A machine-learned model estimated all of the following values to approximate the stated functional; they are not calculations or measurements. Some random noise has been added.

For reference, the ML-predicted r2SCAN interface segregation energy (referenced to the dopant inside the semiconductor, negative if the best interface site attracts it) for a substitutional Sn atom at the plane of contact between PtGe2 (CaCl2 type) and Si(110) (remark: an idealized interface) is -0.9 eV.
The short answer is that the ML-predicted r2SCAN best-site segregation energy (interface minus semiconductor interior) for the F interstitial at the GdSi/SiGe(001) interface (remark: an idealized interface) is about -3.5 eV.
According to ML-predicted r2SCAN, the bulk-to-interface segregation energy for substitutional Te on the Si site at the interface of Si(111) with an overlayer of Y3Ge5 (remark: an idealized interface) equals about -1.18 eV.
If you need the segregation energy per atom (most stable interface position minus a position inside the semiconductor) for an extra Pt atom between lattice sites located at the Ge(001)/ZrSi2 boundary (remark: an idealized interface), ML-predicted r2SCAN gives -1.7 eV.
In ML-predicted r2SCAN, the energy of segregation (dopant at the optimal interface site minus dopant in the semiconductor) associated with an interstitial S atom at the CuTe (relaxed from COD 1526237)/Si(110) interface (remark: an idealized interface) is about -2.9 eV.
The ML-predicted r2SCAN prediction for the best-site segregation energy (interface minus semiconductor interior) of the Cu_i defect at the plane of contact between TiSb (relaxed from COD 1531830) and Si(001) (remark: an idealized interface) is -1.1 eV.
Note that the ML-predicted r2SCAN dopant segregation energy (positive if the dopant prefers the semiconductor interior to every interface site) for Ti on Si(110) with one Sb atom in place of a host Si atom at the interface (remark: an idealized interface) is -1.6 eV.
Here the segregation energy (final minus initial energy as the dopant leaves the semiconductor interior for the best interface site) for substitutional Ge on the Si site at the interface of Si(001) with an overlayer of Cr3Si (remark: an idealized interface) is given by ML-predicted r2SCAN as 0.0 eV.
The ML-predicted r2SCAN data give the interface segregation energy (lowest-energy interface site minus semiconductor bulk site) for the Nb interstitial at the WNi4/Ge(111) interface (remark: an idealized interface) as -2.6 eV.
For a system consisting of one Ti atom in an interstitial position at the junction of La (fcc) and Si(001) (remark: an idealized interface), the ML-predicted r2SCAN solute segregation energy (energy with the dopant at its preferred interface site less that with it in the semiconductor) is -1.6 eV.
If you need the minimum segregation energy (interface minus semiconductor interior, at the most favourable site) for an interface between Ni3B and Si(110) containing an extra Pd atom between lattice sites (remark: an idealized interface), ML-predicted r2SCAN gives about -1.7 eV.
